Surrogate-model predictions for real and hypothetical materials (not first-principles results)

According to ML-r2SCAN+rVV10, GaH16C8O2Br2 (space group Cm) has a zero-point vibrational energy of 209 meV per atom.
According to ML-DFT-r2SCAN, Y13Mg4IrS20 (space group P2) has a ρλ product along the best axis of 66 ×10⁻¹⁶ Ω m².
At the ML-r2SCAN+rVV10 and r2SCAN level, Ag2MgPbSe4 (space group I-42m) shows an electron polaron effective mass of 0.08 m_0.
At the ML-r2SCAN+rVV10 level, Ba2BiAlSe5 (space group Cmc21) shows a heat of formation with spin-orbit effects included of -1.5 eV per atom.
According to ML-DFT-r2SCAN, Sr2Pt4In3Mg (space group P-4m2) has an average imaginary part of the interband relative permittivity (800–2500 nm) of 38.
At the ML-DFT-r2SCAN level, Ca2RhAl (space group P4/mmm) shows a D(EF) of 0.57 per eV per atom.
According to ML-r2SCAN+rVV10, Rb2CaMgBi2 (space group P-4m2) has an electron effective mass along [001] of 0.16 m_0.
At the ML-DFT-r2SCAN level, MgYb2Pt (space group P4mm) shows a Debye temperature θD of 190 K.